Estimates, from a fitted model

# ML-estimated formation enthalpy [eV per atom]; ML-estimated melting temperature [kelvins]
Sc2Nb3Fe4Si4Ge is -0.66 1880
Ba4SiI2Cl2 is -1.90 1251
cubic NbN1.0388O0.0212 (Fm-3m) is -1.16 2815
YbDyCo11 is -0.12 1530
BiIS0.7Se0.3 is -0.39 802
Au3Si is -0.03 946
Ce2Bi2W4O19 is -2.39 1338
monoclinic Ga6Se7 (P2_1/m) is -0.81 1169
BaCe4S8 is -2.36 1977
NaHgSI is -0.76 776
Ti1.89V0.11O3 is -3.14 2039
cubic Sr0.8Mg1.2O (Pn-3m) is -1.93 1596
monoclinic Cu2Se3S8 (C2/c) is -0.06 499
HoIS is -2.06 1707
Mo4O7 is -1.99 1870
Nd2SiN3Cl is -1.76 1796
AgSi is 0.09 952
Bi2W4O11 (P21/c) is -1.87 1416
AlCNb is -0.57 2421
Ti2Mo5Pd is -0.21 2005
Cl3In is -1.40 681
AgNH2 is 0.08 501
tetragonal NiZn2F6 (P4_2/mnm) is -2.52 1295
Cs2P2 is -0.55 909
I7K2PtTb is -1.25 824
Zn0.89Mn0.11 is -0.08 875
YbFe2 is -0.09 1359
Li2I4Hg2 is -0.83 564
AlBrO is -2.54 1148
Hg5CrO8 is -0.81 921
HgHClO is -0.76 583
LaGe3 is -0.58 1374